Properties predicted by machine learning for real and hypothetical materials (not simulated directly):

ML-r2SCAN+U run on ZnTi2O4 in P21 (remark: without LO-TO splitting) finished: highest Γ-point phonon frequency = 663 cm⁻¹